Estimates, from a fitted model

For each compound: ML-estimated enthalpy of formation from the elements [eV/atom]; ML-estimated heat conductivity [W/(m K)]
Ga1.97Sn0.03O3 (No. 12) is -2.26, 13
Ca1 Nb2 S6 is -1.30, 2.7
Rb3ErMn2Br3Cl7 is -2.03, 0.73
Mg5 Rh1 (No. 62) is -0.22, 28
RbInO2 is -1.82, 4.2
MnAs0.9099Sb0.0581 is -0.30, 6.4
LiSc (Pm-3m) is 0.03, 41
ordered Cs0.5Li1.5Te is -1.22, 1.4